Compound & Symmetry & System & Method & Remark & Result \\
\hline
amorphous In63Mg25Sn12 oxide & - & - & ML-r²SCAN+rVV10 & a learned potential made the glass & density 6.2 g/cm3 \\
LuAl5CuOsPd & Pm & - & ML-DFT-PBEsol & - & shear modulus 64 GPa \\
NiCuB2 & Pmc21 & (110) surface & an ML model of the study of adsorption in HSE06 (starting from r²SCAN's structures) & - & energy of adsorption of OH from the Heyd–Scuseria–Ernzerhof (HSE06) functional -0.7 eV \\
rhombohedral Ag$_{3}$O(10$\bar{1}$0) surface & R32 & - & ML-DFT-r2SCAN & - & work function φ 5.0 eV \\
monoclinic Rh$_{6}$VO$_{24}$P$_{5}$ & C2 & interstitial vanadium, at the chemical potential limit most favorable to the defect & ML-r²SCAN with HSE06 band edges & further charges may be stable & formation energy (E$_{F}$ = E$_{g}$/2) 3.4 eV \\
crystalline HfTaC$_{2}$/amorphous hafnium silicate interface & - & - & ML-DFT-r2SCAN & a learned potential made the glass & work of adhesion W$_{ad}$ for rigid separation 1.3 J m-2 \\
P63/mmc Re(0001) on Pm-3m BaSnO3(100) & - & - & ML-r²SCAN+rVV10 & this method failed a lab check & work of separation 2.4 J m-2 \\
orthorhombic Al$_{3}$EuSrO$_{7}$ & Cmm2 & - & ML-DFT-r2SCAN & - & hole mass 11 mₑ \\
tetragonal InMgCuTe$_{3}$ & P$\bar{4}$ & - & ML-r²SCAN+rVV10 & - & average linear thermal expansion coefficient at 300 K 7 10⁻⁶/K \\
tetragonal Nb$_{3}$Ac$_{5}$Si$_{9}$ & I4/mcm & - & ML-DFT-r2SCAN & - & room-temperature resistivity 157 μΩ·cm \\
magnesium(0001) on indium phosphide (110) & - & - & ML-r²SCAN+rVV10 & this method failed a lab check & work of separation 1.0 J m-2 \\
tetragonal Cu$_{15}$InAl$_{6}$YGe & P4/mmm & - & ML-DFT-r2SCAN & - & room-temperature resistivity 12 μΩ·cm \\
Pb2Fe2Ti4O13 & C2/m & - & ML-r²SCAN+U and HSE06 & - & ε$_{s}$ 47 \\
R-3m LiRhO2(0001) on P3221 SiO2(10-10) & - & - & ML-r²SCAN+rVV10 & this method failed a lab check & work of separation 1.8 J m-2 \\
orthorhombic ZnTi$_{5}$B$_{3}$N$_{2}$ & Cmcm & - & ML-DFT-r2SCAN & - & shear modulus 163 GPa \\
rhombohedral TaHfN$_{3}$ & R3c & - & ML-DFT-r2SCAN & - & shear modulus 102 GPa \\